Formula, Functional, Remark, Static relative permittivity εr
amorphous Al83Sb15Ti2 oxide, ML-DFT (r2SCAN), a learned potential made the glass, 9.9